Machine-learned estimates follow: all values approximate what the named method would give, and none is a calculation or measurement. Some random noise has been added.

Checked the ML-r²SCAN relaxed adhesion energy (work per area to split the interface, minimized over which surface keeps the impurity) for Pd (001) on RuO₂ (110) (rutile type) with F at 1.00 monolayer coverage between them (remark: not checked against measurements) and got 1.0 J/m^2.
The ML-r2SCAN+rVV10 functional places the relaxed work of separation for In₂O₃ (110) (bixbyite structure) covered first with an amount of O equivalent to 1.11 ML and then with Au (001) (remark: this method failed a lab check: a work of adhesion's change between two substrates) at about 0.6 J/m^2.
Note on the In (101)/BaWO₄ (001) (scheelite type) boundary decorated with 4.8 H atoms per square nanometre (remark: this method failed a lab check: a work of adhesion's change between two substrates): work of separation after relaxation with ML-r2SCAN+rVV10 is 0.47 J/m^2.
Evaluating the relaxed separation work (lower of the values for leaving the impurity on the film or on the substrate) for a film of Co (0001) on SiO₂ (0001) (quartz structure) with 1/4 ML of F at the interface (remark: this method failed a lab check: a work of adhesion's change between two substrates) with ML-r2SCAN+rVV10 gives about 0.37 J/m^2.
Note that the ML-r²SCAN work of adhesion (energy per area to part the interface into relaxed surfaces, leaving the impurity where the energy is lower) for W (110) bonded to ZrC (110) (rock salt type) with 8.0e14 atoms/cm² of F in between (remark: not checked against measurements) is 0.4 J/m^2.
The ML-r2SCAN+rVV10 result for the relaxed work of adhesion of the Au (001)/TaC (001) (rock salt type) interface after the addition of an amount of S equivalent to 1/3 ML (remark: this method has passed no lab check, and failed one on pairs that react) is 1.1 J/m^2.
Result for the Cu (001)/MgF₂ (110) (rutile type) stack with S impurities at 5.1e14 cm⁻² between the layers (remark: this method failed a lab check: a work of adhesion's change between two substrates), ML-r2SCAN+rVV10 level, work of separation (relaxed, with the impurity staying on whichever surface gives the lower energy): 0.3 J/m^2.
The ML-r²SCAN result for the work of separation (relaxed, with the impurity staying on whichever surface gives the lower energy) of the NiAl (110)/WSi₂ (001) (molybdenum disilicide type) boundary decorated with 3.6 Zr atoms per square nanometre (remark: not checked against measurements) is 2.09 J/m^2.
For a layer of CuPd (110) on a substrate of In₂O₃ (110) (bixbyite structure) with Ti at 3/4 monolayer coverage sandwiched between them (remark: not checked against measurements), the relaxed separation work expected from ML-r²SCAN is 3.00 J/m^2.
Estimated interfacial work of separation (both surfaces relaxed, impurity retained by the one that binds it more strongly) for Au (001) deposited over H impurities at 1.1e15 cm⁻² on CaMoO₄ (001) (scheelite type) (remark: this method failed a lab check: a work of adhesion's change between two substrates) (ML-r2SCAN+rVV10): 0.3 J/m^2.
For B-terminated TiB₂ (0001) (aluminium diboride type) covered first with Ti impurities at 3.6e14 cm⁻² and then with Ir (111) (remark: this method has passed no lab check, and failed one on pairs that react), the film-substrate work of separation (including relaxation, with the impurity remaining on the surface where it is more stable) at the ML-r2SCAN+rVV10 level of theory is 4.3 J/m^2.
In ML-r2SCAN+rVV10, the interfacial work of separation associated with an overlayer of Cr (110) on Pd₂Si (112̄1) (Fe2P type) with S at 6.6 atoms per nm² at the buried interface (remark: this method has passed no lab check, and failed one on pairs that react) is 1.1 J/m^2.
At the ML-r2SCAN+rVV10 level, the work of separation (relaxed, with the impurity staying on whichever surface gives the lower energy) for an overlayer of Sb (0001) on TaN (101̄1) (ε-TaN structure) with Si at a coverage of 0.43 ML at the buried interface (remark: this method has passed no lab check, and failed one on pairs that react) is 1.0 J/m^2.
For Sb (0001) in contact with Al₂O₃ (100) (β-gallia structure) across an interface containing C at a coverage of 1.00 ML (remark: this method failed a lab check: a work of adhesion's change between two substrates), the relaxed work of adhesion expected from ML-r2SCAN+rVV10 is 0.40 J/m^2.
What does ML-r²SCAN give for the work of separation (relaxed, with the impurity staying on whichever surface gives the lower energy) of the interface between Al (111) and ZrSi (210) (FeB type) containing F impurities at 5.5e14 cm⁻² (remark: not checked against measurements)? 1.01 J/m^2.
